compound, theory, remark, electron barrier height [eV]
film of AuSn on GaN(10-10), ML-r2SCAN with HSE06 band edges, this method failed a lab check, 1.02
film of PdTe on Ge(110), ML-r2SCAN with HSE06 band edges, this method failed a lab check, 0.68